Machine-learning estimates, not calculations

| Crystal | Symmetry | Case | Theory | Remark | Result |
|---|---|---|---|---|---|
| diamond cubic Si | Fd-3m | complex of the Se-on-Si substitution and one Co atom in an interstitial position at nearest-neighbour separation | surrogate HSE06 | - | binding energy with the Fermi level at mid-gap 0.23 eV |
| h-BN | - | first-neighbour pair formed by substitutional Ga on the B site and one W atom in place of a host B atom | ML-predicted HSE06 | shallow levels aren't counted | transition level above valence band (+2/+1) 1.61 eV |
| bixbyite In2O3 | Ia-3 | tungsten at an indium site beside a Li_In substitution | ML-estimated HSE06 | - | binding energy of the neutral pair 5.54 eV |
| 2H-WSe2 | - | single N interstitial next to Ag occupying one W site | ML-estimated HSE06 | - | reaction energy gain for Ag_W(-1) + N_i(+1) → Ag_W–N_i(0) 1.51 eV |
| alpha-Al2O3 | R-3c | Li_Al substitution next to an Al vacancy | surrogate HSE06 | shallow levels aren't counted | transition level below conduction band (0/-1) 6.5 eV |
| hexagonal La2O3 | P-3m1 | interstitial Be next to interstitial H | surrogate HSE06 | shallow levels aren't counted | +1/-1 level relative to the VBM 4.26 eV |
| orthorhombic Si2N2O | - | Cl_N-V_N pair | ML-HSE06 | - | pair binding energy for a Fermi level at the conduction band's bottom -0.16 eV |
| hafnon, HfSiO4 | - | P on O's site next to interstitial Co | estimated HSE06 | shallow levels aren't counted | +1/0 thermodynamic level (from VBM) 3.86 eV |